Values estimated by a neural network (not first-principles results)

compound	space group	system	method	remark	result
K2CeAg2S4	#12	-	ML-r2SCAN+rVV10	without LO-TO splitting	highest-frequency Γ mode without LO–TO splitting 303 cm⁻¹
C20H13I2Bi	#2	-	ML-r2SCAN+rVV10	-	electron band mass 3.1 m_0
Ca3Fe6As8P4O42(112)	#2	from the bulk band edges	ML-HSE06	-	ionisation energy 8.64 eV
NaInSe2	#33	nickel substituting for sodium	ML-HSE06	further charges may be stable	ε(+/0) − E_v 1.36 eV
AgV3O8(11-1)	#12	from the bulk band edges	ML-r2SCAN	-	ionisation energy 6.95 eV
GaSbSe3	I-43d	-	ML-G0W0 with spin-orbit coupling	-	estimated electronic band gap 2.02 eV
SiH3	#74	H–Si antisite pair, charge: 0	ML-r2SCAN	-	swap energy ΔE_swap for two nearby atoms 2.10 eV
InGaAs (In content 37.5%)/InAsP (P content 56.25%) heterojunction (substrate: GaSb(001))	-	-	ML-HSE06 with spin–orbit coupling	this method failed a lab check	valence band offset E_v(In0.375Ga0.625As) − E_v(InAs0.4375P0.5625) 0.34 eV
Li2ThF6	#162	300 K	ML-r2SCAN	-	lattice thermal conductivity without isotope scattering 3.07 W m⁻¹ K⁻¹
a-Si0.9Lu0.1O1.95 gate dielectric on 4H-SiC	-	-	ML-r2SCAN with hybrid band edges	a learned potential made the glass; this method failed a lab check	conduction band offset (Si0.9Lu0.1O1.95 minus 4H-SiC) 2.64 eV
Zn2Sn2Sb3N	C2	-	ML-r2SCAN+rVV10	-	bulk elastic modulus 59 GPa
Na2Sc2ZrSe6	C2/m	-	ML-r2SCAN+rVV10	-	formation energy from the elements -1.77 eV per atom
SrSn4Te5	#71	-	ML-r2SCAN+rVV10	-	electron band mass 0.172 m_0
Zn0.75Mg0.25Se/Si on GaAs(001)	-	-	ML-HSE06 with spin–orbit coupling	this method failed a lab check	valence band offset E_v(Zn0.75Mg0.25Se) − E_v(Si) -1.00 eV
AgCaO2	#166	neutral oxygen vacancy, oxygen chemical potential at its upper limit	ML-r2SCAN	-	formation enthalpy 1.17 eV
CoAl3O6	#148	-	ML-r2SCAN	-	high-frequency dielectric constant ε_∞ 4.24
Cs2Ni3Te4	#69	-	ML-r2SCAN+rVV10	without LO-TO splitting	highest-frequency Γ mode without LO–TO splitting 246 cm⁻¹
ZnCdSi2P4	#82	nickel substituting for silicon	an ML model of the study of a defect (r2SCAN, against HSE06's band edges)	further charges may be stable	E_f(defect) at E_F = (E_V + E_C)/2 for the most favorable chemical potentials 1.87 eV
gold(111)–orthorhombic perovskite-structured calcium stannate (001) interface	-	-	ML-r2SCAN+rVV10	this method failed a lab check	work of separation 0.93 J/m2
Sc20Al3Si9	#193	-	ML-r2SCAN	-	estimated electronic band gap 0.00 eV
MoAlFe	R-3m	-	ML-r2SCAN	-	formation energy from the elements -0.10 eV per atom
Zr12RhIn3(102)	#123	-	ML-r2SCAN	-	work function 3.74 eV
Tl2Ca3O6	#55	-	ML-r2SCAN	-	electron band mass 0.35 m_0
BaVF7	#94	-	ML-r2SCAN	-	electron band mass 30 m_0
AlAuSn4	P4/mmm	-	ML-r2SCAN	-	shear modulus G 11.8 GPa
ScMgZr	#129	neutral scandium vacancy, scandium chemical potential at its upper limit	ML-r2SCAN	-	formation enthalpy 1.96 eV
La4Co8Cu5Ni2	P4/mmm	Cu and Ni on each other's sites, charge: 0	ML-r2SCAN	-	swap energy ΔE_swap for two nearby atoms -0.19 eV
amorphous SiO2/HfO2 with a mixed-oxide dipole layer (75% Ba, 25% Ti)	-	-	ML-r2SCAN	a learned potential made the glass; this method failed a lab check; the HfO2 is largely crystalline	ΔV_th -1.120 V
Al2Ga2Se3S	#5	aluminum vacancy	ML-HSE06	further charges may be stable	ε(0/-) − E_v 0.57 eV
potassium niobium oxide	#15	neutral potassium vacancy, potassium chemical potential at its upper limit	ML-r2SCAN	-	formation enthalpy 5.78 eV
CuAu(101)–zirconia(110) (polar orthorhombic hafnia type) interface	-	-	ML-r2SCAN+rVV10	this method failed a lab check	work of separation 1.18 J/m2
Ca8Al23Cu5	#59	-	ML-r2SCAN	-	formation energy from the elements -0.30 eV per atom